Machine-learned estimates follow: all values approximate what the named method would give, and none is a calculation or measurement. Some random noise has been added.

Within the ML-HSE approximation, the total association energy (energy released when the vacancy and all dopants come together, all species neutral) for a monovacancy with one C and three Be substituted in its first shell in Ge (germanium) takes the value about 1.9 eV.
If ML-r²SCAN is used for a substitutional B atom in the interfacial region of TiNiGa/Ge(110) (remark: an idealized interface), the resulting energy of segregation (dopant at the optimal interface site minus dopant in the semiconductor) is -1.0 eV.
Here the interfacial work of separation for Hf(0001) in contact with LiCl(001) across an interface containing B impurities at 9.3e14 cm⁻² (remark: not checked against measurements) is given by ML-r²SCAN as 0.6 J/m2.
The table lists the ML-r²SCAN relaxed work of separation for an interface holding 10.5 atoms of B per square nanometre between Re(0001) and TaN-terminated ε-TaN-type TaN(11$\bar{2}$1) (remark: not checked against measurements) as about 3.7 J/m2.
The binding energy (positive if they attract) (between neutral defects) that ML-HSE assigns to the Hᵢ-Wᵢ associate in 2H-moly disulfide is about 1.25 eV.
As for the S-on-Si substitution at the plane of contact between a-Ga$_{0.7}$La$_{0.3}$O$_{1.5}$ and Si(001) (remark: an idealized interface; a learned potential made the glass), the segregation energy (dopant energy at the best interface site minus that inside the semiconductor) with ML-r²SCAN comes out at -0.6 eV.
At the ML-HSE level, the association energy (neutral pair from neutral constituents, positive = bound) for the sodium–selenium complex ($\mathrm{Na_{i}}$–$\mathrm{Se_{O}}$) in ZrSiO$_{4}$ (I4$_{1}$/amd) is about 0.3 eV.
For the work of separation for TiAl(101)/tetragonal zirconia-type HfO$_2$(001) with Ti at an areal density of 7.9 nm^-2 between film and substrate (remark: this method failed a lab check: a work of adhesion's change between two substrates), the ML-r2SCAN+rVV10 value is 2.76 J/m2.
Density functional theory with ML-r²SCAN puts the best-site segregation energy for Li at an interstitial site located at the Si(111)/Mo$_3$P boundary (remark: an idealized interface) at -0.6 eV.
For Te on N's site next to interstitial H in beta-Si3N4 (P63/m), ML-HSE gives the binding energy (positive = bound) for neutral defects as 0.18 eV.
For the Sr–Se complex (Sr_Zn–Se_Te) in ZnTe (F-43m, #216), the binding energy Eb (positive means attraction) for neutral defects at the ML-HSE level of theory is 1.23 eV.
For the a-Ta$_{0.8}$B$_{0.2}$O$_{2.3}$/Si$_3$Ge(001) heterointerface hosting the S-on-Si substitution (remark: an idealized interface; a learned potential made the glass), the segregation energy (best interface site versus semiconductor bulk, negative values favour pile-up) at the ML-r²SCAN level of theory is -1.4 eV.
With ML-HSE, the E_b for neutral pair from neutral constituents (isolated defects minus complex) for the complex formed by a Zn interstitial defect and substitutional Mn on the Ti site in rutile titanium(IV) oxide is 3.22 eV.
Applied to interstitial Na placed at the Yb (fcc)-on-Si(001) interface (remark: an idealized interface), ML-r²SCAN gives the dopant segregation energy (best interface site relative to the semiconductor interior, negative if the interface is preferred) as -1.12 eV.
Entry for an interstitial C atom located at the Si(001)/LaC$_2$ boundary (remark: an idealized interface): ML-r²SCAN segregation energy (best interface site versus semiconductor bulk, negative values favour pile-up) = about -3.2 eV.
In this work, the Eb (neutral defects, positive if bound) for the Cl-vacancy pair (Cl(i)–V(Sn)) in α-stannous oxide (P4/nmm) at the ML-HSE level is 1.0 eV.
With ML-r²SCAN, the best-site segregation energy for a single S interstitial at the Y/Si(110) interface (remark: an idealized interface) is -4.1 eV.
